Q: What does ML-r2SCAN+rVV10 give for the (001) surface of SnBiTe2I (P21/m)?
A: The E_vac − E_VBM is 5.52 eV.

Q: What does ML-r2SCAN meta-GGA give for the (210) surface of CsVO2Cl2 (Pnma)?
A: The E_vac − E_VBM is 7.60 eV.

Q: What does ML-r2SCAN+D4 give for the (001) surface of UVO3(AsO4)(SO4) (P-1)?
A: The E_vac − E_VBM is 8.69 eV.

Task: estimate the ML-r2SCAN meta-GGA result for the Ba2BeTe3 (102) surface (Pnma).
Answer: E_vac − E_VBM 4.23 eV

Q: What does ML-r2SCAN meta-GGA give for the (001) surface of Li4CdOF4 (P4/nmm)?
A: The E_vac − E_VBM is 4.82 eV.

Q: What does ML-r2SCAN+U give for the CuGeTeO6 (110) surface (P4_2nm)?
A: The E_vac − E_VBM is 7.52 eV.

Task: estimate the ML-r2SCAN meta-GGA result for the Ba2Cd(AlO3)2 (001) surface (Pmmm).
Answer: E_vac − E_VBM 4.05 eV

Q: What does ML-r2SCAN+rVV10 give for the (001) surface of TlGeS2 (Pnma)?
A: The E_vac − E_VBM is 5.29 eV.

Task: estimate the ML-r2SCAN meta-GGA result for the Rb3AgCu2Te2S (010) surface (Cmcm).
Answer: E_vac − E_VBM 3.52 eV

Task: estimate the ML-r2SCAN+U result for the TlBa2FeO5 (010) surface (Cmc2_1).
Answer: E_vac − E_VBM 4.90 eV

Task: estimate the ML-r2SCAN+rVV10 result for the Na2CdTeS (100) surface (Ima2).
Answer: E_vac − E_VBM 4.75 eV

Task: estimate the ML-r2SCAN meta-GGA result for the MgGa2O4 (100) surface (Fd-3m).
Answer: E_vac − E_VBM 6.37 eV